{"compound": "Ag3NSO3", "space_group": "R3c", "system": "(0001) surface, from the bulk band edges", "method": "ML-DFT-r2SCAN", "electron affinity [eV]": 4.45}
{"compound": "(11-21) hexagonal K4CdW3O12 surface", "space_group": "P63, #173", "system": "from the bulk band edges", "method": "ML-DFT-r2SCAN", "electron affinity [eV]": 1.69}